Values estimated by a neural network for possibly hypothetical materials

We ran ML-r2SCAN shifted to the HSE06 gap on Ca2InBO5 in Cmc21, No. 36 and found that its direct contribution to the absorption coefficient at 589 nm is 0.0 per μm.